Surrogate-model predictions

{"formula": "wurtzite BeO", "sg": "P63mc", "case": "Ga on Be's site next to N on O's site", "xc": "surrogate HSE06", "E_bind ((Ga_Be-N_O)^-2 from Ga_Be^-1 + N_O^-1, energy released on pairing) [eV]": -0.16}
{"formula": "Ga1 P1", "case": "In_Ga-O_i associate", "xc": "ML-HSE06", "E_bind (Fermi energy at the valence band edge, energy released on pairing) [eV]": -0.04}
{"formula": "2H-MoS2", "sg": "No. 194", "case": "Ta_Mo-Fe_i associate", "xc": "ML-estimated HSE06", "E_bind (Fermi energy at mid-gap, energy released on pairing) [eV]": 0.66}
{"formula": "monoclinic Ga2O3", "case": "Ga_O-O_Ga associate", "xc": "ML-predicted HSE06", "E_bind (Fermi energy at mid-gap, energy released on pairing) [eV]": 4.4}
{"formula": "sinoite (Si2N2O)", "case": "La_Si-W_Si associate", "xc": "ML-HSE06", "E_bind ((La_Si-W_Si)^-3 from La_Si^-1 + W_Si^-2, energy released on pairing) [eV]": -0.73}
{"formula": "O1 Zn1", "case": "Be_Zn-In_Zn associate", "xc": "estimated HSE06", "E_bind (neutral defects, energy released on pairing) [eV]": 0.09}
{"formula": "cuprite Cu2O", "case": "Cl_O-Fe_i associate", "xc": "estimated HSE06", "E_bind (Fermi energy at the valence band edge, energy released on pairing) [eV]": -0.96}
{"formula": "beta-SiC", "case": "Sb_C-Zn_Si associate", "xc": "ML-predicted HSE06", "E_bind (neutral defects, energy released on pairing) [eV]": 2.96}